# Predictions of a model fitted to DFT

Calculations on CaNbGeC in P$\bar{3}$m1, trigonal with ML-r2SCAN yield a mean sound speed of 3.92 km/s.
Calculations on RaNiBi$_2$Pd$_2$O$_{12}$ in P4/mmm, tetragonal with ML-HSE06 yield a predicted band gap with spin-orbit coupling of 0.90 eV.
Calculations on Al$_6$In$_{25}$B$_4$ in Pcc2, orthorhombic with ML-r2SCAN yield a density of 6.43 g/cm³.
With ML-r2SCAN, we obtain for Sr2SiAg4GeSe8 in P-1 a density of 5.53 g/cm³.